ML estimates for real and hypothetical materials.

* CaCu5-type ThFe5, (10-10)-oriented surface: ML-RPBE DFT (RPBE) adsorption energy for O* -2.52 eV
* PdRhTe3 (R-3m), (0001)-oriented surface: ML-r2SCAN F adsorption energy (r2SCAN) 0.67 eV
* WAlN (Cmcm), (010) surface: ML-RPBE DFT (RPBE) adsorption energy for N* -0.55 eV
* NiPd8B (C2/m), (11-1)-oriented surface: ML-RPBE DFT (RPBE) adsorption energy for N* 0.24 eV